Machine-learning estimates, not calculations

SiC in P63mc, Ti migration by the vacancy mechanism, 4H, on C's site, paired with a vacancy of C, charge -4 by ML-estimated hybrid DFT (HSE06) → migration barrier 4.27 eV
silicon (Si), V_Si-mediated Ca_Si diffusion, doubly positive by ML-predicted DFT (r2SCAN) → migration barrier 2.14 eV